Rough figures, taken from calculations and perturbed at random

The gallium–boron complex (GaSi–BSi) in 4H-SiC was studied in approximate HSE06, where its binding energy of the complex (E_F at midgap, isolated defects minus complex) equals -0.58 eV.

N on O's site next to Y on Zr's site in HfZrO4 in Pc (an ordered alloy) was studied in approximate HSE06, where its binding energy of the complex (N(O) (q = +3) + Y(Zr) (q = -1) → (N(O)–Y(Zr)) (q = +2), isolated defects minus complex) equals 0.38 eV.

Within approximate HSE06, Al on Hf's site next to Ti on Hf's site in HfO2 in Pca21 is found to have a binding energy of the complex (neutral defects, isolated defects minus complex) of 0.12 eV.

Within approximate HSE06, the hydrogen–zirconium complex (H(i)–Zr(Si)) in alpha-quartz SiO2 in P3_221, trigonal is found to have a binding energy of the complex (neutral defects, isolated defects minus complex) of 0.76 eV.